Values estimated by a neural network (not calculations)

KCdH3 in P21/c
functional: ML-r²SCAN+rVV10
remark: without LO-TO splitting
top zone-centre optical mode: 1735 cm-1

a-HfO2 with a CoSr metal gate
functional: ML-r²SCAN
remark: a learned potential made the glass; this method failed a lab check
EWF: 3.26 eV